Estimates from a network trained on simulations (not simulated directly).

## Ca2ZnWN4 (Pmn21)
ML-r²SCAN results
high-frequency relative permittivity: 5.31

## KAl2PSe2 (P-4m2)
ML-HSE06+D3 results
high-frequency relative permittivity: 5.15

## Gd7HoF24 (Imm2)
ML-r²SCAN results
high-frequency relative permittivity: 2.55

## Ba4NaNd2Sn2MoO14 (C2/c)
ML-HSE06 results
high-frequency relative permittivity: 4.12